Machine-learning estimates for possibly hypothetical materials (not simulated directly).

At the ML-HSE level, melt-quenched amorphous Se0.72As0.28 (remark: a learned potential made the glass) shows a predicted gap without tail states of 2.16 eV.
According to ML-r2SCAN+rVV10, Ga2O3 (01-12) (R-3c) with a GaN (110) (F-43m) overlayer, lattice match 2 (remark: this method failed a lab check) has a work of separation of 2.23 J/m².